{"compound": "ordered Mg₀.₂Zn₀.₈O", "space_group": "Imm2, orthorhombic", "method": "ML-r²SCAN", "mean longitudinal optical phonon energy [meV]": 72.2}
{"compound": "Ca8 In15 O32 Sc1", "space_group": "P1̄, triclinic", "method": "ML-r²SCAN", "mean longitudinal optical phonon energy [meV]": 66.3}
{"compound": "Dy2 Ge1 O5", "space_group": "P2₁/c, monoclinic", "method": "ML-r²SCAN", "mean longitudinal optical phonon energy [meV]": 60.5}
{"compound": "Ge1 Mg1 O5 Sn1", "space_group": "Cc, monoclinic", "method": "ML-r²SCAN", "mean longitudinal optical phonon energy [meV]": 65.2}
{"compound": "Al2 Mg2 S4 Te1", "space_group": "P3̄m1, trigonal", "method": "ML-r2SCAN+rVV10 and r2SCAN", "mean longitudinal optical phonon energy [meV]": 43.8}
{"compound": "Ge2 Mg1 O6 Sr1", "space_group": "C2/c, monoclinic", "method": "ML-r²SCAN", "mean longitudinal optical phonon energy [meV]": 62.9}
{"compound": "TcO(PO4)", "space_group": "P4/n", "method": "ML-r²SCAN", "mean longitudinal optical phonon energy [meV]": 78.0}
{"compound": "Ag2 Ca1 O7 V2", "space_group": "P1̄, triclinic", "method": "ML-r²SCAN", "mean longitudinal optical phonon energy [meV]": 41.8}
{"compound": "Ba3 Bi1 La1 Se6", "space_group": "R3̄c, rhombohedral", "method": "ML-r2SCAN+rVV10 and r2SCAN", "mean longitudinal optical phonon energy [meV]": 21.0}
{"compound": "Hf1 S4 Sr2", "space_group": "I4/mmm, tetragonal", "method": "ML-r2SCAN+rVV10 and r2SCAN", "mean longitudinal optical phonon energy [meV]": 31.2}
{"compound": "Cl1 Na1", "space_group": "C2/m, monoclinic", "method": "ML-r2SCAN+rVV10 and r2SCAN", "mean longitudinal optical phonon energy [meV]": 32.4}
{"compound": "KCeP4O12", "space_group": "P21/c", "method": "ML-r²SCAN", "mean longitudinal optical phonon energy [meV]": 53.4}
{"compound": "Pb4 Sb2 Te7", "space_group": "R3̄m, rhombohedral", "method": "ML-r2SCAN+rVV10 and r2SCAN", "mean longitudinal optical phonon energy [meV]": 13.3}
{"compound": "Ba2 Ca1 O6 S1", "space_group": "P2₁/c, monoclinic", "method": "ML-r²SCAN", "mean longitudinal optical phonon energy [meV]": 56.1}
{"compound": "Ba1 Cr2 Mg1 O8", "space_group": "Cmcm, orthorhombic", "method": "ML-r²SCAN", "mean longitudinal optical phonon energy [meV]": 38.7}
{"compound": "ordered K₀.₇₅Na₀.₂₅H", "space_group": "Cmmm, orthorhombic", "method": "ML-r²SCAN", "mean longitudinal optical phonon energy [meV]": 79.3}
{"compound": "K1 O12 P1 S2 Sb2", "space_group": "P1̄, triclinic", "method": "ML-r²SCAN", "mean longitudinal optical phonon energy [meV]": 46.8}
{"compound": "Co2Ge3S3", "space_group": "R-3", "method": "ML-r2SCAN+rVV10 and r2SCAN", "mean longitudinal optical phonon energy [meV]": 36.2}
{"compound": "Ba2 O7 V2", "space_group": "C2/m, monoclinic", "method": "ML-r²SCAN", "mean longitudinal optical phonon energy [meV]": 44.4}
{"compound": "Pd3 S8 Se2", "space_group": "P3̄m1, trigonal", "method": "ML-r2SCAN+rVV10 and r2SCAN", "mean longitudinal optical phonon energy [meV]": 35.9}
{"compound": "C₁₆H₁₄Br₂N₂O₂", "space_group": "P2₁/c, monoclinic", "method": "ML-r2SCAN+rVV10 and r2SCAN", "mean longitudinal optical phonon energy [meV]": 41.0}
{"compound": "Au1 Bi1 O6 Sc2", "space_group": "C2/m, monoclinic", "method": "ML-r²SCAN", "mean longitudinal optical phonon energy [meV]": 53.5}
{"compound": "C3 Hf3 O19 Si2 W1", "space_group": "C2, monoclinic", "method": "ML-r2SCAN+rVV10 and r2SCAN", "mean longitudinal optical phonon energy [meV]": 69.3}
{"compound": "O8 P2 Ra1 Si1", "space_group": "C2/m, monoclinic", "method": "ML-r²SCAN", "mean longitudinal optical phonon energy [meV]": 55.3}
{"compound": "Ce1 Cl1 Mo1 O4", "space_group": "C2/m, monoclinic", "method": "ML-r²SCAN", "mean longitudinal optical phonon energy [meV]": 43.7}
{"compound": "S2 Te1 Zn3", "space_group": "Cc, monoclinic", "method": "ML-r²SCAN", "mean longitudinal optical phonon energy [meV]": 36.7}
{"compound": "MgZnO2", "space_group": "P3m1", "method": "ML-r²SCAN", "mean longitudinal optical phonon energy [meV]": 76.5}
{"compound": "La2 O5 Te1", "space_group": "P2₁/c, monoclinic", "method": "ML-r2SCAN+U", "mean longitudinal optical phonon energy [meV]": 53.5}
{"compound": "Cs4CdV5O15Cl", "space_group": "P4", "method": "ML-r²SCAN", "mean longitudinal optical phonon energy [meV]": 37.4}
{"compound": "B2 O6 Pt1 Zn1", "space_group": "R3̄, rhombohedral", "method": "ML-r²SCAN", "mean longitudinal optical phonon energy [meV]": 67.3}
{"compound": "Dy1 P1 S4", "space_group": "P1̄, triclinic", "method": "ML-r2SCAN+rVV10 and r2SCAN", "mean longitudinal optical phonon energy [meV]": 30.3}
{"compound": "NaMgCrTe3", "space_group": "P21/c", "method": "ML-r²SCAN", "mean longitudinal optical phonon energy [meV]": 22.4}